Surrogate-model predictions

cubic Au(111)/orthorhombic BaZnF4(110) junction / surrogate r²SCAN+rVV10 (remark: this method failed a lab check: work of separation) / separation work: 0.44 J m-2
cubic HfW2(100)/cubic Si(100) junction / surrogate r²SCAN+rVV10 (remark: this method failed a lab check: work of separation) / separation work: 4.47 J m-2
cubic AcH2(111)/hexagonal Lu(10-10) junction / surrogate r²SCAN+rVV10 / separation work: 1.71 J m-2